Surrogate-model predictions

We ran surrogate r2SCAN+rVV10 on Pm-3m SrHg(100) on P63/mmc Nb4AlC3(0001) and found that its ideal work of separation is 2.5 J m-2.

We ran surrogate r2SCAN+rVV10 on a KErS₂(101̄4) (R3̄m)/BaSnO₃(100) (Pm3̄m) stack and found that its ideal work of separation is 1.7 J m-2.

When a LuPd(110) (Pm3̄m)/PdAs₂(110) (Pa3̄) stack is calculated with surrogate r2SCAN+rVV10, the ideal work of separation is 2.8 J m-2.

We ran surrogate r2SCAN+rVV10 on a SrF₂(110) (Fm3̄m)/CsHgF₃(110) (Pm3̄m) stack and found that its ideal work of separation is 0.5 J m-2.